Output of a DFT surrogate for real and hypothetical materials (not first-principles results):

Crystal; Method; Remark; Result
80.2SiO2·13.2Ta2O5·6.6Sc2O3 glass; ML-hybrid DFT (HSE06); a learned potential made the glass; estimated band gap including tail states 5.2 eV
amorphous Ga15Ge20Sb5Se60; ML-r²SCAN+D3; a learned potential made the glass; estimated gap without tail states 1.7 eV
Ge24Se66S10 glass; ML-hybrid DFT (HSE06); a learned potential made the glass; estimated gap without tail states 2.5 eV
amorphous Si13Ga2Te71Se14; ML-r²SCAN+D3; a learned potential made the glass; estimated gap without tail states 1.1 eV
amorphous S95Ti5 oxynitride with 20% N; ML-hybrid DFT (HSE06); a learned potential made the glass; estimated band gap including tail states 3.6 eV
70SiO2·11.1Al2O3·18.9SrO glass; ML-DFT (r2SCAN); a learned potential made the glass; estimated band gap including tail states 4.5 eV
amorphous As84Al10Ta6 oxide; ML-DFT (r2SCAN); a learned potential made the glass; estimated band gap including tail states 3.4 eV
Ge48Sb10S42 glass; ML-r²SCAN+D3; a learned potential made the glass; estimated gap without tail states 1.4 eV